crystal & space group & theory & vibrational Helmholtz free energy at 200 K [meV per atom] \\
\hline
MgHgTe2 & R3m & ML-r²SCAN+rVV10 & -20.9 \\
Ca3Cd2O5 & Pbcn & ML-r²SCAN & 36.7 \\